Output of a DFT surrogate for materials that may not exist:

According to ML-r²SCAN+rVV10 with HSE06 band edges, P63/mmc InGaO3(11-20) on Pm-3m KMgF3(100) has a VBO (InGaO3 − KMgF3) of 2.69 eV. At the ML-r²SCAN+rVV10 with HSE06 band edges level, cubic magnesium sulfide (100)/cubic LuNiSb (110) shows a VBO (MgS − LuNiSb) of -2.80 eV.